Estimates for ideal, clean interfaces

| compound | method | remark | work of separation [J/m^2] |
|---|---|---|---|
| Pt(111)–ZnF2(100) interface | surrogate r²SCAN+rVV10 | this method has passed no lab check, and failed one on pairs that react | 0.5 |
| Ca(111) [Fm-3m] with a Nb5Se4(110) [I4/m] overlayer | surrogate r²SCAN+rVV10 | - | 1.43 |
| TaS3(10-2) [P21/m] with a TaMoN(001) [P4/nmm] overlayer | surrogate r²SCAN+rVV10 | - | 0.77 |
| MgCl2(0001) [P-3m1] with a Ni3Sn4(20-1) [C2/m] overlayer | surrogate r²SCAN+rVV10 | this method failed a lab check: work of separation | 0.24 |
| Cd(0001)–Si-terminated La2SiO5(010) interface | surrogate r²SCAN+rVV10 | this method failed a lab check: a work of adhesion's change between two substrates | 0.43 |
| Na2S(111) [Fm-3m] with a LaCd(111) [Pm-3m] overlayer | surrogate r²SCAN+rVV10 | this method failed a lab check: work of separation | 0.67 |
| Ga2Se3(010) [Cc] with a LaRu2(110) [Fd-3m] overlayer | surrogate r²SCAN+rVV10 | this method failed a lab check: work of separation | 2.25 |
| F-43m AlAs(110) on F-43m AlP(110) | surrogate r²SCAN+rVV10 | - | 2.16 |
| ZnIn2Te4(001) [I-4] with a TiN(100) [Fm-3m] overlayer | surrogate r²SCAN+rVV10 | this method failed a lab check: work of separation | 1.01 |
| Sr2Ge(001) [Pnma] with a Mo2N(100) [I41/amd] overlayer | surrogate r²SCAN+rVV10 | this method failed a lab check: work of separation | 1.63 |
| NaHoS2(0001) [R-3m] with a Pd7Se4(110) [P21212] overlayer | surrogate r²SCAN+rVV10 | this method failed a lab check: work of separation | 0.78 |
| Ni3Se2(01-12) [R32] with a Fe2B(101) [I4/mcm] overlayer | surrogate r²SCAN+rVV10 | - | 1.93 |